Q: What does ML-r²SCAN give for ScHf$_2$B$_6$ [P6/mmm]?
A: The solar absorptance of an opaque sample is 49.5 %.

Task: estimate the ML-r²SCAN result for Zr$_3$Ir$_2$PdNiAl$_2$ [Amm2].
Answer: solar absorptance of an opaque sample 42.1 %

Task: estimate the ML-r²SCAN result for Ta3FeB7 [Cmcm].
Answer: solar absorptance of an opaque sample 35.8 %

Q: What does ML-r²SCAN give for Hf$_3$Sc$_2$Ta$_3$Be$_2$MoPb [C2/m]?
A: The solar absorptance of an opaque sample is 41.7 %.

Q: What does ML-r²SCAN give for Zr$_2$VPtN [P4/mmm]?
A: The solar absorptance of an opaque sample is 47.2 %.

Task: estimate the ML-r²SCAN result for YNi$_6$Sn$_6$ [Immm].
Answer: solar absorptance of an opaque sample 45.6 %

Task: estimate the ML-r²SCAN result for SrAc2SiC [P4/mmm].
Answer: solar absorptance of an opaque sample 56.6 %

Task: estimate the ML-r²SCAN result for Y$_2$Ru$_5$GeB$_2$ [P4/mbm].
Answer: solar absorptance of an opaque sample 46.0 %

Q: What does ML-r²SCAN give for HfTa$_4$Mg$_2$ [Ama2]?
A: The solar absorptance of an opaque sample is 37.6 %.

Q: What does ML-r²SCAN give for KEr4Ge4 [Pnma]?
A: The solar absorptance of an opaque sample is 55.1 %.

Q: What does ML-r²SCAN give for Y$_2$Ga$_9$Ge [P4/mmm]?
A: The solar absorptance of an opaque sample is 19.2 %.

Task: estimate the ML-r²SCAN result for TaPd$_6$Mn [P4/mmm].
Answer: solar absorptance of an opaque sample 40.7 %

Task: estimate the ML-r2SCAN+rVV10 result for Y$_3$CaRh [C222$_1$].
Answer: solar absorptance of an opaque sample 43.5 %

Task: estimate the ML-r²SCAN result for Sc$_2$FeIn [P4/mmm].
Answer: solar absorptance of an opaque sample 46.7 %

Q: What does ML-r²SCAN give for CaTiCu$_4$ [Immm]?
A: The solar absorptance of an opaque sample is 36.8 %.

Task: estimate the ML-r²SCAN result for Sn$_2$Sb$_2$Pd$_5$Rh$_4$ [F$\bar{4}$3m].
Answer: solar absorptance of an opaque sample 41.4 %

Q: What does ML-r²SCAN give for Er$_2$Rh$_3$Ge [R$\bar{3}$m]?
A: The solar absorptance of an opaque sample is 39.5 %.

Task: estimate the ML-r²SCAN result for Mg6Zr2Ga12Ir3Ru [Cmmm].
Answer: solar absorptance of an opaque sample 41.8 %

Task: estimate the ML-r²SCAN result for Sc$_3$GaNi$_2$Ge$_2$Ir [Pmc2$_1$].
Answer: solar absorptance of an opaque sample 48.4 %

Task: estimate the ML-r²SCAN result for Ca$_3$Ga$_9$Ni$_2$ [Immm].
Answer: solar absorptance of an opaque sample 38.5 %

Task: estimate the ML-r²SCAN result for ScTa2Fe5B2 [Cmmm].
Answer: solar absorptance of an opaque sample 46.1 %

Task: estimate the ML-r²SCAN result for Ba2Mn6Pd3 [P-62m].
Answer: solar absorptance of an opaque sample 47.1 %

Q: What does ML-r²SCAN give for Fe$_4$ZnGaO [Cmcm]?
A: The solar absorptance of an opaque sample is 41.9 %.

Q: What does ML-r²SCAN give for Sr$_2$Ag$_4$Pd$_3$In [P$\bar{4}$m2]?
A: The solar absorptance of an opaque sample is 33.7 %.